A fitted model's guesses for known or invented materials (not simulated directly).

We ran an ML model of the study of adsorption in HSE06+D4 (starting from r2SCAN's structures) on the (0 1 1) AlZnAgTe3 surface [No. 20] and found that its adsorption energy of Cl by HSE06+D4 is -0.50 eV.

When the (3 1 2) Ni8Cu3In2Ba surface [No. 123] is calculated with an ML model of the study of adsorption in HSE06+D4 (starting from r2SCAN's structures), the adsorption energy of S by HSE06+D4 is -2.56 eV.

We ran ML-RPBE on the (1 0 0) Co8NbHf3 surface [No. 115] and found that its adsorption energy of N by RPBE is -1.67 eV.

When the (10-11) surface of Cu3Cd2Sn [R-3m] is calculated with ML-r²SCAN, the adsorption energy of H by r2SCAN is -0.09 eV.